Estimates, from a fitted model

Columns: ML-estimated Debye temperature [kelvins]; ML-estimated formation enthalpy [eV/atom]
Ca2PdSi3, 380, -0.66
BaCu2SnSe2O2, 240, -1.31
V4Ga20S, 300, -0.21
ClPt2Sb2, 160, -0.52
Ta0.97Hf0.03, 260, -0.03
As2CsRh2, 220, -0.67
Nb0.2W0.8, 360, -0.06
As2In2Yb, 230, -0.69